{"formula": "Y₃Sn₂Pt", "sg": "P4/mmm, tetragonal", "xc": "ML-DFT-r2SCAN", "speed of longitudinal sound waves [km/s]": 3.8}
{"formula": "LaZn₂Sn", "sg": "Amm2, orthorhombic", "xc": "ML-DFT-r2SCAN", "speed of longitudinal sound waves [km/s]": 4.0}
{"formula": "Hf₃Se₂S₄", "sg": "P3m1, trigonal", "xc": "ML-r2SCAN+rVV10", "speed of longitudinal sound waves [km/s]": 3.3}
{"formula": "Ba₂PtCu₃Sn₄", "sg": "P4̄m2, tetragonal", "xc": "ML-DFT-r2SCAN", "speed of longitudinal sound waves [km/s]": 3.5}
{"formula": "La₃NiGa₅", "sg": "P6̄2m, hexagonal", "xc": "ML-DFT-r2SCAN", "speed of longitudinal sound waves [km/s]": 4.1}
{"formula": "Sr3Hf2SiN6", "sg": "P4/mmm", "xc": "ML-DFT-r2SCAN", "speed of longitudinal sound waves [km/s]": 5.7}
{"formula": "Sr₃O₂(SO₄)", "sg": "P1̄, triclinic", "xc": "ML-DFT-r2SCAN", "speed of longitudinal sound waves [km/s]": 4.6}
{"formula": "Ac₄CaN₄", "sg": "C2/m, monoclinic", "xc": "ML-DFT-r2SCAN", "speed of longitudinal sound waves [km/s]": 3.8}
{"formula": "Ru₃Pt", "sg": "Pmm2, orthorhombic", "xc": "ML-DFT-r2SCAN", "speed of longitudinal sound waves [km/s]": 6.0}
{"formula": "CaAu₂Ga", "sg": "P6₃/mmc, hexagonal", "xc": "ML-DFT-r2SCAN", "speed of longitudinal sound waves [km/s]": 3.4}
{"formula": "Bi₂Mn(SeO₃)₄", "sg": "P2₁/c, monoclinic", "xc": "ML-DFT-r2SCAN", "speed of longitudinal sound waves [km/s]": 3.6}
{"formula": "Zr₄CoPt₂", "sg": "R3̄m, rhombohedral", "xc": "ML-DFT-r2SCAN", "speed of longitudinal sound waves [km/s]": 4.5}
{"formula": "Sr₂CoF₆", "sg": "C2/c, monoclinic", "xc": "ML-r2SCAN+U", "speed of longitudinal sound waves [km/s]": 4.9}
{"formula": "KZn(CN)₂I", "sg": "Cmcm, orthorhombic", "xc": "ML-r2SCAN+rVV10", "speed of longitudinal sound waves [km/s]": 3.1}
{"formula": "Pb₃BiSb₄", "sg": "Cmmm, orthorhombic", "xc": "ML-r2SCAN+rVV10", "speed of longitudinal sound waves [km/s]": 3.1}
{"formula": "Y₂SnMoO₈", "sg": "Cmmm, orthorhombic", "xc": "ML-DFT-r2SCAN", "speed of longitudinal sound waves [km/s]": 7.0}